# Neural-network predictions for possibly hypothetical materials

SnScCuSe4 (Imma, no. 74); ML-r2SCAN meta-GGA; bulk modulus K 65 GPa
amorphous Zr-Cu-Ca-Ti (20 at.% Cu, 9 at.% Ca and 8 at.% Ti, balance Zr); ML-r2SCAN meta-GGA (remark: a learned potential made the glass); energy of formation 0.10 eV per atom
ScFrF4 (Cmcm, no. 63); ML-r2SCAN, quasi-harmonic to first order; mean linear thermal expansion coefficient at 300 K from r2SCAN 20.8 ×10⁻⁶ K⁻¹
(010) ScSb5O14 surface (P21, no. 4); ML-r2SCAN meta-GGA; E_surf 1.30 J/m²